Estimated by a model fitted to DFT

Calculations on FeAl6 (111) on top of Os (0001) with estimated r2SCAN+rVV10 yield a work of separation of 4.45 J/m².
Calculations on Pm-3m ThRh3(110) on Fd-3m ZnAl2O4(110) with estimated r2SCAN+rVV10 (remark: this method failed a lab check: work of separation) yield a work of separation of 2.03 J/m².
Calculations on Hf (10-11) on top of SrBi2O4 (100) with estimated r2SCAN+rVV10 (remark: this method failed a lab check: work of separation) yield a work of separation of 2.02 J/m².
Calculations on AlB2 (0001) on top of TiN (100) with estimated r2SCAN+rVV10 yield a work of separation of 1.88 J/m².
With estimated r2SCAN+rVV10, we obtain for LiPd (10-10) on top of Ba2ZnN2 (101) (remark: this method failed a lab check: work of separation) a work of separation of 1.02 J/m².
Calculations on P-3m1 Ta2C(0001) on Pm-3m TaIr3(100) with estimated r2SCAN+rVV10 yield a work of separation of 6.96 J/m².
With estimated r2SCAN+rVV10, we obtain for the Ni (111)/Na2O (111) interface (remark: this method failed a lab check: a work of adhesion's change between two substrates) a work of separation of 0.64 J/m².
With estimated r2SCAN+rVV10, we obtain for CaGeN2 (001) on top of tetragonal ZrO2 (100) a work of separation of 2.09 J/m².
Calculations on Fm-3m Rb2S(110) on P-43m Cu3NbSe4(110) with estimated r2SCAN+rVV10 yield a work of separation of 1.16 J/m².
With estimated r2SCAN+rVV10, we obtain for PtCoO2 (01-12) on top of V3Sb (110) a work of separation of 4.21 J/m².
With estimated r2SCAN+rVV10, we obtain for Pn-3m SiC2N4(100) on I4/mmm Na4OI2(001) a work of separation of 0.36 J/m².
Calculations on bcc W (111) on top of Nb (110) with estimated r2SCAN+rVV10 yield a work of separation of 4.86 J/m².